Surrogate-model predictions

Within ML-estimated r2SCAN+rVV10, KDyS₂(101̄4) with a monoclinic MoO₂(100) overlayer (remark: this method failed a lab check: work of separation) is found to have an ideal work of separation (W_sep) of 0.9 J/m2.
BeS(100) with a PtSe₂(0001) overlayer was studied in ML-estimated r2SCAN+rVV10 (remark: this method failed a lab check: work of separation), where its ideal work of separation (W_sep) equals 0.4 J/m2.
Within ML-estimated r2SCAN+rVV10, Ag(111)/Re-ended ReB₂(0001) (remark: this method has passed no lab check, and failed one on pairs that react) is found to have a separation work of 3 J/m2.
Zr₃Te(101) with a Ga(111) overlayer was studied in ML-estimated r2SCAN+rVV10, where its ideal work of separation (W_sep) equals 2.7 J/m2.
OsSi(110) with a TiSi(001) overlayer was studied in ML-estimated r2SCAN+rVV10 (remark: this method failed a lab check: work of separation), where its ideal work of separation (W_sep) equals 3.8 J/m2.
Within ML-estimated r2SCAN+rVV10, Os(0001)/TiAl-ended Ti₃AlC(001) (remark: this method has passed no lab check, and failed one on pairs that react) is found to have a separation work of 4.5 J/m2.
Rb₂PtS₂(011) with a NdZn(110) overlayer was studied in ML-estimated r2SCAN+rVV10 (remark: this method failed a lab check: work of separation), where its ideal work of separation (W_sep) equals 0.8 J/m2.
Within ML-estimated r2SCAN+rVV10, Pd₂B(010) with a Ti₂O(101̄0) overlayer is found to have an ideal work of separation (W_sep) of 4.3 J/m2.
Within ML-estimated r2SCAN+rVV10, orthorhombic CsPbBr₃(010) with a SrSnO₃(001) overlayer is found to have an ideal work of separation (W_sep) of 0.7 J/m2.
LaH₂(111) with a PrH₂(111) overlayer was studied in ML-estimated r2SCAN+rVV10, where its ideal work of separation (W_sep) equals 1.7 J/m2.
CaMg₂Bi₂(0001) with a SrHfO₃(010) overlayer was studied in ML-estimated r2SCAN+rVV10, where its ideal work of separation (W_sep) equals 1.2 J/m2.
Within ML-estimated r2SCAN+rVV10, LaInO₃(100) with a HfB₂(0001) overlayer (remark: this method failed a lab check: work of separation) is found to have an ideal work of separation (W_sep) of 3.8 J/m2.
Within ML-estimated r2SCAN+rVV10, BaO(100) with a Rh(111) overlayer (remark: this method failed a lab check: work of separation) is found to have an ideal work of separation (W_sep) of 1.1 J/m2.
Within ML-estimated r2SCAN+rVV10, BP(111)B with a Nb₂GaC(0001) overlayer (remark: this method failed a lab check: work of separation) is found to have an ideal work of separation (W_sep) of 3.9 J/m2.
Within ML-estimated r2SCAN+rVV10, I41/amd Sn(101) on Pm-3m YAg(111) is found to have an ideal work of separation (W_sep) of 2.3 J/m2.
Within ML-estimated r2SCAN+rVV10, Lu(0001) with a Ru₂B₃(101̄2) overlayer is found to have an ideal work of separation (W_sep) of 4.3 J/m2.